# Neural-network predictions for known or invented materials

According to ML-r²SCAN, the magnesium barium tungsten nitride Mg2BaWN4 [I-42m, #121] has a bulk modulus of 107 GPa.
At the ML-r²SCAN level, amorphous N82Hf10Ta8 oxide (remark: a learned potential made the glass) shows a static relative permittivity of 8.7.